Estimates, from a fitted model

ML-estimated bandgap [electron volts]
ordered TlPbBr<sub>1.5</sub>I<sub>1.5</sub>, 2.44
Ba2Sb2S3O2, 2.40
CeK<sub>3</sub>As<sub>2</sub>S<sub>8</sub>, 2.14
Co<sub>4</sub>NdCeSb<sub>2</sub>I<sub>7</sub>, 1.00
In<sub>2</sub>La<sub>2</sub>K<sub>2</sub>GeS<sub>9</sub>, 3.06
GdAl<sub>3</sub>B<sub>3.8</sub>La<sub>0.2</sub>O<sub>12</sub>, 7.03
Al2CuNaSe4, 2.76
SiS<sub>1.84</sub>Se<sub>0.16</sub>, 3.24
HgCd<sub>2</sub>Se<sub>3</sub>, 0.88
Zn0.35Hg0.65Se, 0.58
ZnLaRbTe<sub>3</sub>, 2.00
Mn<sub>0.9</sub>Co<sub>0.1</sub>Fe<sub>2</sub>O<sub>4</sub>, 1.56
Zr<sub>7</sub>Rb<sub>2</sub>Br<sub>18</sub>, 1.19
SmCr0.95Fe0.05O3, 2.77
Pb0.3Sr0.7O0.5Se0.35S0.15, 2.11
PbCuSeI, 1.43
Ir<sub>3</sub>S<sub>2</sub>BrO<sub>11</sub>, 1.94
Li<sub>2</sub>S<sub>0.52</sub>Se<sub>0.48</sub>, 3.91
Hg<sub>3</sub>Fe<sub>2</sub>O<sub>2</sub>Cl<sub>8</sub>, 2.39
Cd<sub>2</sub>LaGe<sub>2</sub>As<sub>5</sub>, 0.64
Fe<sub>0.9</sub>Mn<sub>0.1</sub>AgP<sub>2</sub>O<sub>7</sub>, 2.05
SmTaTe4, 0.26
Dy<sub>21</sub>K<sub>6</sub>S<sub>34</sub>Cl, 2.40
RbTiP<sub>0.95</sub>V<sub>0.05</sub>O<sub>5</sub>, 3.19
Cu<sub>3</sub>NbS<sub>2.55</sub>Se<sub>1.45</sub>, 2.29
DyCu₀.₁₅Ag₀.₈₅ZnAs₂, 0.60
Os<sub>0.95</sub>Pd<sub>0.05</sub>BiS, 0.51
PtSe1.94S0.06, 0.94
SrSF, 2.77
LaMg<sub>2</sub>H<sub>7</sub>Au, 1.41
KGeFeO4, 2.97
Hg0.75Cd0.25Cl2, 4.27